Surrogate-model predictions

ML-predicted r2SCAN+rVV10 predicts that fcc Ac(111) grown on rhombohedral Ni3Se2(10-11) has a work of separation of 2.3 J/m².